Predictions of a model fitted to DFT for real and hypothetical materials (not first-principles results)

formula  method  remark  hole barrier from the first layer into the second [eV]
PbHfxSn1−xO3 (x = 0.25)/SrGeO3, pseudomorphic on SrTiO3(001)  an ML model of a dielectric-dependent hybrid + spin-orbit coupling  this method failed a lab check  0.57
β-Al0.5In0.25Ga1.25O3/β-AlxIn1−xGaO3 (x = 0.5), pseudomorphic on β-Ga2O3(−201)  an ML model of a dielectric-dependent hybrid + spin-orbit coupling  this method failed a lab check  -0.26
NaNbO3/BaxSr1−xHfO3 (x = 0.5), pseudomorphic on SrZr0.75Sn0.25O3(001)  an ML model of a dielectric-dependent hybrid + spin-orbit coupling  this method failed a lab check  0.68
Sr0.5Ca0.5Zr0.75Hf0.25O3/BaTiO3, pseudomorphic on PrScO3(001)  an ML model of a dielectric-dependent hybrid + spin-orbit coupling  this method failed a lab check  -0.91
β-(AlxGa1−x)2O3 (x = 0.25)/β-Al0.75In0.5Ga0.75O3, pseudomorphic on β-Al0.75Ga1.25O3(010)  an ML model of a dielectric-dependent hybrid + spin-orbit coupling  this method failed a lab check  -0.03
CaZrO3/Sr0.5Pb0.5Sn0.75Ge0.25O3, pseudomorphic on SrTiO3(001)  an ML model of a dielectric-dependent hybrid + spin-orbit coupling  this method failed a lab check  -0.92
β-Ga2O3/β-Al0.75In0.5Ga0.75O3, pseudomorphic on β-Al0.5Ga1.5O3(001)  an ML model of a dielectric-dependent hybrid + spin-orbit coupling  this method failed a lab check  -0.18
PbTiO3/BaTiO3, pseudomorphic on PbSn0.75Ti0.25O3(001)  an ML model of a dielectric-dependent hybrid + spin-orbit coupling  this method failed a lab check  0.79
β-Ga2O3/β-(AlxGa1−x)2O3 (x = 0.625), pseudomorphic on β-Al0.5In0.5GaO3(010)  an ML model of a dielectric-dependent hybrid + spin-orbit coupling  this method failed a lab check  0.09
β-AlGaO3/β-(AlxIn1−x)2O3 (x = 0.75), pseudomorphic on β-Al1.25In0.25Ga0.5O3(−201)  an ML model of a dielectric-dependent hybrid + spin-orbit coupling  this method failed a lab check  -0.19
Sr0.5Pb0.5Hf0.25Ge0.75O3/YAl0.75In0.25O3 on Sr0.5Pb0.5Hf0.25Ge0.75O3(001)  an ML model of a dielectric-dependent hybrid + spin-orbit coupling  this method failed a lab check  0.91
LaAlxY1−xO3 (x = 0.25)/Ba0.5Ca0.5Zr0.25Hf0.75O3, pseudomorphic on Ba0.5Pb0.5Sn0.5Ti0.5O3(001)  an ML model of a dielectric-dependent hybrid + spin-orbit coupling  this method failed a lab check  0.56
SrHfxTi1−xO3 (x = 0.75)/PbTiO3, pseudomorphic on PrScO3(001)  an ML model of a dielectric-dependent hybrid + spin-orbit coupling  this method failed a lab check  -1.40
BiScO3/AgNbO3, pseudomorphic on KTaO3(001)  an ML model of a dielectric-dependent hybrid + spin-orbit coupling  this method failed a lab check  -0.03
β-Al0.75In0.25GaO3/β-Al0.75Ga1.25O3 on β-Ga2O3(010)  an ML model of a dielectric-dependent hybrid + spin-orbit coupling  this method failed a lab check  -0.01
YAl0.25In0.75O3/NaSbO3 on SrZrO3(001)  an ML model of a dielectric-dependent hybrid + spin-orbit coupling  this method failed a lab check  0.43
PbZrxGe1−xO3 (x = 0.25)/AgSbO3, pseudomorphic on AgSbO3(001)  an ML model of a dielectric-dependent hybrid + spin-orbit coupling  this method failed a lab check  0.17
BiScO3/PbSnO3, pseudomorphic on Ba0.5Ca0.5Zr0.5Hf0.5O3(001)  an ML model of a dielectric-dependent hybrid + spin-orbit coupling  this method failed a lab check  0.16
KTaxNb1−xO3 (x = 0.5)/Sr0.5Ca0.5Sn0.75Ge0.25O3, pseudomorphic on KTaO3(001)  an ML model of a dielectric-dependent hybrid + spin-orbit coupling  this method failed a lab check  0.43
SrZrxTi1−xO3 (x = 0.5)/YxBi1−xScO3 (x = 0.5), pseudomorphic on KTa0.5Nb0.5O3(001)  an ML model of a dielectric-dependent hybrid + spin-orbit coupling  this method failed a lab check  -1.13
β-Al0.5In0.25Ga1.25O3/β-(AlxGa1−x)2O3 (x = 0.375), pseudomorphic on β-Al1.5In0.25Ga0.25O3(001)  an ML model of a dielectric-dependent hybrid + spin-orbit coupling  this method failed a lab check  0.16
LaxY1−xScO3 (x = 0.5)/LaAlO3, pseudomorphic on SrTiO3(001)  an ML model of a dielectric-dependent hybrid + spin-orbit coupling  this method failed a lab check  -0.02
AgTaO3/KTaO3, pseudomorphic on BiAl0.5Y0.5O3(001)  an ML model of a dielectric-dependent hybrid + spin-orbit coupling  this method failed a lab check  0.87
NaTaO3/SrHfO3, pseudomorphic on SrTiO3(001)  an ML model of a dielectric-dependent hybrid + spin-orbit coupling  this method failed a lab check  0.08
PbSn0.5Ti0.5O3/Ba0.5Ca0.5HfO3 on Ba0.5Pb0.5SnO3(001)  an ML model of a dielectric-dependent hybrid + spin-orbit coupling  this method failed a lab check  1.10
PbHfxTi1−xO3 (x = 0.25)/CaxPb1−xSnO3 (x = 0.5), pseudomorphic on NaSbO3(001)  an ML model of a dielectric-dependent hybrid + spin-orbit coupling  this method failed a lab check  0.28
YLuO3/KNbO3, pseudomorphic on KNbO3(001)  an ML model of a dielectric-dependent hybrid + spin-orbit coupling  this method failed a lab check  0.23
PbHfxGe1−xO3 (x = 0.25)/NaTaO3, pseudomorphic on LaAlO3(001)  an ML model of a dielectric-dependent hybrid + spin-orbit coupling  this method failed a lab check  1.31
Ba0.5Pb0.5Zr0.5Hf0.5O3/PbHfxGe1−xO3 (x = 0.5), pseudomorphic on AgTaO3(001)  an ML model of a dielectric-dependent hybrid + spin-orbit coupling  this method failed a lab check  -0.15
BaSnO3/SrHfO3 on Sr0.5Pb0.5Zr0.75Sn0.25O3(001)  an ML model of a dielectric-dependent hybrid + spin-orbit coupling  this method failed a lab check  -0.07
PbHfO3/SrSnO3, pseudomorphic on PbZrO3(001)  an ML model of a dielectric-dependent hybrid + spin-orbit coupling  this method failed a lab check  1.33
PbSnO3/BaxSr1−xZrO3 (x = 0.5), pseudomorphic on NdScO3(001)  an ML model of a dielectric-dependent hybrid + spin-orbit coupling  this method failed a lab check  0.95